Predictions of a model fitted to DFT for materials that may not exist (not simulated directly)

When the (101) surface of Th2W3Si4 (P21/c) is calculated with ML-r2SCAN, the work function is 3.49 eV.

When the (001) surface of ZrRuP2 (Cm) is calculated with ML-r2SCAN, the work function is 5.04 eV.

When the (100) surface of Hf4VN5 (I4/m) is calculated with ML-PBEsol, the work function is 2.80 eV.

When the (31-1) surface of Bi5O2 (C2/c) is calculated with ML-r2SCAN, the work function is 3.86 eV.

When the (110) surface of La2In2BiSb3 (Pm) is calculated with ML-r2SCAN+rVV10, the work function is 3.99 eV.

When the As₃Bi₄Sb₂Se₃ (101̄7) surface (R3̄m) is calculated with ML-r2SCAN+rVV10, the work function is 4.30 eV.

When the (010) facet of TiOsB (titanium osmium boride) (Pbam) is calculated with ML-r2SCAN, the work function is 4.35 eV.

We ran ML-r2SCAN on the intermetallic SmRuGa (101) surface (Pnma) and found that its work function is 2.98 eV.